crystal  method  remark  E_c − E_F at the interface [eV]
hafnium diselenide monolayer/titanium ditelluride  ML-r2SCAN+rVV10 with HSE06 band edges  this method failed a lab check  0.3
monolayer SnS on Ca2N  ML-r2SCAN+rVV10 with HSE06 band edges  this method failed a lab check  0.9
lead iodide monolayer/niobium disulfide  ML-r2SCAN+rVV10 with HSE06 band edges  this method failed a lab check  1.9
monolayer ZrS2 on VSe2  ML-r2SCAN+rVV10 with HSE06 band edges  this method failed a lab check  0.3
monolayer SnSe2 on TiS2  ML-r2SCAN+rVV10 with HSE06 band edges  this method failed a lab check  0.7
lead iodide monolayer/hafnium ditelluride  ML-r2SCAN+rVV10 with HSE06 band edges  this method failed a lab check  0.6
MoSi2N4 monolayer/nickel ditelluride  ML-r2SCAN+rVV10 with HSE06 band edges  this method failed a lab check  0.9
lead iodide monolayer/nickel (100)  ML-r2SCAN+rVV10 with HSE06 band edges  this method failed a lab check  1.0
h-BN monolayer/titanium disulfide  ML-r2SCAN+rVV10 with HSE06 band edges  this method failed a lab check  4.0
tungsten diselenide monolayer/cobalt disilicide (111)  ML-r2SCAN+rVV10 with HSE06 band edges  this method failed a lab check  1.5
monolayer MoSe2 on Tl(10-10)  ML-r2SCAN+rVV10 with HSE06 band edges  this method failed a lab check  0.4
arsenene monolayer/lead (111)  ML-r2SCAN+rVV10 with HSE06 band edges  this method failed a lab check  0.6
molybdenum ditelluride monolayer/palladium (111)  ML-r2SCAN+rVV10 with HSE06 band edges  this method failed a lab check  0.9
monolayer WSSe (S side down) on Ti3C2Cl2  ML-r2SCAN+rVV10 with HSE06 band edges  this method failed a lab check  0.6
tungsten disulfide monolayer/nickel disilicide (111)  ML-r2SCAN+rVV10 with HSE06 band edges  this method failed a lab check  0.7
tungsten diselenide monolayer/niobium diselenide  ML-r2SCAN+rVV10 with HSE06 band edges  this method failed a lab check  1.8
molybdenum diselenide monolayer/zirconium silicon selenide  ML-r2SCAN+rVV10 with HSE06 band edges  this method failed a lab check  1.2
MoSi2N4 monolayer/niobium carbide (100)  ML-r2SCAN+rVV10 with HSE06 band edges  this method failed a lab check  0.0
tin diselenide monolayer/aluminum (110)  ML-r2SCAN+rVV10 with HSE06 band edges  this method failed a lab check  0.4
arsenene monolayer/rhenium (10-10)  ML-r2SCAN+rVV10 with HSE06 band edges  this method failed a lab check  1.0
tin monoxide monolayer/iron (100)  ML-r2SCAN+rVV10 with HSE06 band edges  this method failed a lab check  1.8
germanium monosulfide monolayer/ruthenium (0001)  ML-r2SCAN+rVV10 with HSE06 band edges  this method failed a lab check  0.9
h-BN monolayer/platinum ditelluride  ML-r2SCAN+rVV10 with HSE06 band edges  this method failed a lab check  3.2
molybdenum disulfide monolayer/vanadium nitride (100)  ML-r2SCAN+rVV10 with HSE06 band edges  this method failed a lab check  0.2